Output of a DFT surrogate (not first-principles results):

[ML-r²SCAN] Rh₂CeB₂C(100) surface in I4/mmm, #139: workfunction = 3.77 eV
[ML-r²SCAN] Zn₈Ir₃(100) surface in C2/m, #12: workfunction = 4.33 eV
[ML-r²SCAN] Be₂RhCo(0001) surface in P-31m, #162: workfunction = 4.62 eV
[ML-r²SCAN] RuHgSr(10-10) surface in P6₃mc, #186: workfunction = 2.46 eV